Machine-learning estimates for real and hypothetical materials (not calculations).

compound & functional & remark & result \\
\hline
cubic MgAg(100)/rhombohedral KLaO$_{2}$(0001) Schottky contact, coincidence cell 2 & ML-r²SCAN+rVV10 with HSE06 band edges & this method failed a lab check & electron barrier height 4.4 eV \\
Pt$_{3}$Sn on top of a-ZrO$_{2}$ & ML-r2SCAN & a learned potential made the glass; this method failed a lab check & effective work function of the metal on the dielectric 4.8 eV \\